{"compound": "BaGeO3 (001)/SrTiO3 (100) interface", "method": "ML-r2SCAN+rVV10 with HSE06 band edges", "E_v(BaGeO3) - E_v(SrTiO3) [eV]": -1.02}
{"compound": "BaSe (100)/ZrTe (10-10) junction", "method": "ML-r2SCAN+rVV10", "remark": "this method failed a lab check", "work of interfacial separation [J/m²]": 0.36}
{"compound": "HgZnSi2As4", "space_group": "I-4, No. 82", "system": "vacancy on the silicon sublattice", "method": "ML-HSE06 hybrid DFT", "remark": "further charges may be stable", "trap level E_t − E_v (0/+) [eV]": 0.31}
{"compound": "(211)-oriented ZrSi3 surface", "space_group": "Ia-3d, No. 230", "method": "ML-r2SCAN meta-GGA", "work function Φ [eV]": 4.29}
{"compound": "Cl in Al at 400 K", "method": "ML-r2SCAN meta-GGA", "Gibbs energy of GB segregation [eV]": -1.40}
{"compound": "K-terminated KMgF3 (001) (cubic perovskite type)–Os (0001) interface", "method": "ML-r2SCAN+rVV10 with HSE06 band edges", "Schottky barrier height for electrons [eV]": 6.05}
{"compound": "Li4SnO4", "space_group": "Cmcm", "method": "ML-HSE06 hybrid DFT", "clamped-ion dielectric permittivity ε(∞)": 2.94}
{"compound": "Pt(111) on BaWO4(001) (scheelite structure)", "method": "ML-r2SCAN+rVV10", "remark": "this method failed a lab check", "work of separation (WoS) [J/m²]": 0.69}
{"compound": "MgSnP2", "space_group": "I-42d, No. 122", "system": "magnesium vacancy migration, ion charge: 2, path: the easiest", "method": "ML-r2SCAN on a learned potential's paths", "activation barrier for hopping [eV]": 1.00}
{"compound": "gallium niobate (GaNbO4)", "space_group": "I4_1/a, No. 88", "method": "ML-r2SCAN meta-GGA", "compression modulus [GPa]": 224}
{"compound": "Tb3CoGeS7", "space_group": "P6_3, No. 173", "method": "ML-r2SCAN meta-GGA", "formation enthalpy [eV/atom]": -1.67}
{"compound": "amorphous 89SiO2·6SrO·5MgO", "method": "an ML model of a learned potential", "ρ [g/cm³]": 2.35}